Estimated by a model fitted to DFT

α-Al2O3, complex of Mn at an Al site and substitutional Si on the O sublattice; ML-HSE06 (remark: shallow levels aren't counted); energy of the +3/+2 transition below the conduction band bottom: 5.58 eV
wurtzite gallium(III) nitride (P6<sub>3</sub>mc), interstitial Li atom next to an interstitial vanadium atom; ML-estimated DFT-HSE06; binding energy (positive if they attract) (Li_i(+1) + vanadium_i(0) + e⁻ → Li_i–vanadium_i(0)): 0.51 eV
SiC (P63mc), -3 state of K_C–V_C pair, 4H; ML-r2SCAN; migration barrier: 4.29 eV
silicon, nearest-neighbour configuration of an extra Si atom between lattice sites and the Cr_i defect; surrogate HSE06; binding energy with pair and constituents neutral: 2.28 eV